# Machine-learning estimates (not first-principles results)

ThO2 [P2_1/c, No. 14] by ML-DFT-r2SCAN → birefringence 0.05
NiPtPd [P4/nmm] by ML-DFT-r2SCAN → density of states at the Fermi level 0.8 per eV per atom
CuSbP [P2_1/c, No. 14] by ML-r2SCAN shifted to the HSE06 gap → predicted absorption onset energy minus bandgap 0.28 eV
SrInIr4 [F-43m] by ML-DFT-r2SCAN → lowest-energy plasmon 14 eV